Surrogate-model predictions

[ML-predicted HSE06] θ-Al2O3, complex of As in place of one Al atom and substitutional Mn on the Al sublattice (remark: shallow levels aren't counted): ε(-2/-3) above the valence band maximum = 6.28 eV
[estimated HSE06] monoclinic HfO2 (space group P21/c), S on the O site paired with a Cr interstitial: reaction energy gain for S_O(0) + Cr_i(-2) → S_O–Cr_i(-2) = 0.69 eV